Surrogate-model predictions

1. C2/m As2Te3(001) on Pnnm Bi2O2S(021): estimated r2SCAN+rVV10 work of separation (WoS) 0.37 J m⁻²